# Estimates from a network trained on simulations (not simulated directly)

When Sr4ZnTe5 [R3m] (for T = 300 K) is calculated with ML-r2SCAN+rVV10, the κ_lat without phonon-isotope scattering is 1.2 W/(m·K).